Rough figures, taken from calculations and perturbed at random

Within approximate HSE06, the Ca_Hf-Si_Hf pair in monoclinic HfO2 is found to have an equilibrium binding energy at mid-gap of 0.85 eV.